Estimates for ideal, clean interfaces

surrogate r²SCAN+rVV10 run on ScGe(111) [Cmcm] deposited on SrSn(010) [Cmcm] finished: work of separation = 1.05 J/m²
surrogate r²SCAN+rVV10 run on CoAl(110) bonded to Re-terminated ReB₂(0001) (remark: this method has passed no lab check, and failed one on pairs that react) finished: work of separation = 4.8 J/m²